Approximate values from a learned model for real and hypothetical materials (not calculations).

We ran ML-DFT-r2SCAN on Li3Sc3TiSe8 in R-3m and found that its distance to the next conduction band is 0.0 eV.
We ran ML-r²SCAN+rVV10 with HSE06 band edges on the point defect Te_Se in In₂TeSe₂ in I4₁md (in the growth that favours it most) (remark: further charges may be stable) and found that its formation energy with Fermi level at valence band top (charge +2) is 0.6 eV.
We ran ML-r²SCAN+rVV10 and r²SCAN on Cs₃Lu₂I₉ in R3̄c and found that its electron Frohlich coupling is 6.
When LaCoGe in Pnma is calculated with ML-r²SCAN+rVV10, the lead of parallel spins over the best other order is -49 meV per magnetic atom.
We ran ML-DFT-r2SCAN on RaSc2Se4 in Pnma and found that its Young's modulus is 81 GPa.
We ran ML-r²SCAN shifted to the HSE06 gap on Cs₂MgHF₃ in Immm and found that its refractive index at 589 nm is 1.6.
We ran ML-DFT-PBEsol on Pd₂P in Pnnm and found that its net magnetic moment is 0.00 μB/atom.
We ran ML-DFT-r2SCAN on NaCdAsO₄ in Pna2₁ and found that its longitudinal sound speed is 4.7 km/s.